Values estimated by a neural network for real and hypothetical materials:

Within ML-HSE06 + SOC, Al0.0625Ga0.9375N/In0.25Al0.5Ga0.25N on Al0.6875Ga0.3125N(0001) (remark: this method failed a lab check) is found to have a barrier height for electrons going from Al0.0625Ga0.9375N to In0.25Al0.5Ga0.25N of -0.29 eV. Within ML-HSE06 + SOC, GaSb/In0.4375Al0.4375Ga0.125As on GaAs(001) (remark: this method failed a lab check) is found to have a barrier height for electrons going from GaSb to In0.4375Al0.4375Ga0.125As of -0.12 eV.